# Values estimated by a neural network

ML-DFT-r2SCAN run on Sc3Zr2Cu [P4/mmm] finished: ε_2^inter(0.75 eV) = 56